Within ML-r2SCAN+rVV10, Ca2SbAt in R-3m, no. 166 is found to have an average electron effective mass of 0.43 m_e.
Within ML-r2SCAN+rVV10 with HSE06 band edges, tantalum oxynitride (11-1) with a cesium fluoride (100) overlayer is found to have a valence band lineup (CsF measured from TaON) of -1.18 eV.
AuTe7Se4O27F in P1, no. 1 was studied in ML-r2SCAN+rVV10, where its E_form equals -0.93 eV atom⁻¹.
CuGaSi2As4 in I-4, no. 82 was studied in ML-r2SCAN+rVV10 and HSE06, where its optical permittivity ε_opt equals 11.7.
a Hf2Ni/zinc oxide (0001) stack was studied in ML-r2SCAN with HSE06 band edges (remark: this method failed a lab check), where its Ec − EF at the interface equals -0.33 eV.
a-ZrO2 covered by largely disordered Zr3Tc was studied in ML-r2SCAN (remark: a learned potential made the glass; this method failed a lab check), where its effective work function equals 3.62 eV.
Within ML-r2SCAN+rVV10, La2CuSbS5 in Pnma, no. 62 is found to have an average electron effective mass of 0.94 m_e.
a (20-1)-oriented Zr2PtAl2 surface in C2/m, no. 12 was studied in ML-r2SCAN, where its E_vac − EF equals 3.60 eV.